Estimated by a model fitted to DFT

Task: estimate the ML-predicted HSE06 result for Te on O's site next to Y on Hf's site in monoclinic HfO2 [P21/c].
Answer: pair binding energy for a Fermi level at the host's own trapped hole's level 1.52 eV